Rough figures, taken from calculations and perturbed at random

* monoclinic HfO2 in #14, La–N defect pair (La_Hf–N_O): approximate hybrid DFT (HSE06) (remark: La_Hf–N_O(+5) may not be converged; N_O(+5) may not be converged) association energy ((La_Hf–N_O)^••••• formed from La_Hf^× + N_O^•••••, positive = bound) 0.97 eV
* 4H-SiC, Sc–Ti defect pair (Sc_Si–Ti_Si): approximate hybrid DFT (HSE06) association energy (n-type limit, E_F = E_c, positive = bound) 0.19 eV
* diamond cubic Si in Fd-3m, C on Si's site next to In on Si's site: approximate hybrid DFT (HSE06) association energy ((C_Si–In_Si)′ formed from C_Si^× + In_Si′, positive = bound) 0.58 eV
* monoclinic Ga2O3, Al–S defect pair (Al_Ga–S_O): approximate hybrid DFT (HSE06) (remark: Al_Ga–S_O(+6) can rearrange into a lower defect; Al_Ga–S_O(+6) may not be converged; the host may rearrange around Al_Ga–S_O(+6); S_O(+4) may not be converged; the host may rearrange around S_O(+4)) association energy ((Al_Ga–S_O)^•••••• formed from Al_Ga^× + S_O^•••• + 2 h⁺, positive = bound) 0.72 eV
* m-ZrO2, N–Ta defect pair (N_O–Ta_Zr): approximate hybrid DFT (HSE06) (remark: N_O–Ta_Zr(+8) may not be converged; N_O–Ta_Zr(+6) may not be converged) (8+/6+) level's depth below the conduction band minimum 5.17 eV
* alpha-Al2O3, Ca–Cu defect pair (Ca_Al–Cu_i): approximate hybrid DFT (HSE06) (2+/1+) level relative to the valence band maximum 1.37 eV
* α-quartz GeO2, O-vacancy-assisted migration of O-site F, charge state +3: approximate hybrid DFT (HSE06) (remark: The guest and the vacancy have formal charges of one sign, so they may repel, and be kept together only by the definition; In r2SCAN a form with the empty site further from the guest, or the host further rearranged, lies up to 0.2 eV below the lowest compact form) migration barrier height along [0 0 1] 2.29 eV
* diamond (C), P–Si defect pair (P_C–Si_C): approximate hybrid DFT (HSE06) association energy ((P_C–Si_C)′ formed from P_C^× + Si_C^× + e⁻, positive = bound) -0.93 eV
* 2H-MoS2 in #194, Cl–Ta defect pair (Cl_S–Ta_Mo): approximate hybrid DFT (HSE06) association energy ((Cl_S–Ta_Mo)^× formed from Cl_S^• + Ta_Mo′, positive = bound) 0.5 eV
* β-Si3N4, Ge–P defect pair (Ge_Si–P_Si): approximate hybrid DFT (HSE06) association energy (neutral defects, positive = bound) 0.66 eV
* Ge in Fd-3m, N migration by the interstitial mechanism, diamond-cubic, charge +1: approximate DFT (r2SCAN) (remark: The final single points moved r2SCAN's barrier by -0.13 eV, so it depends on the k-points, or on which electronic state a run finds) 3D migration barrier 0.6 eV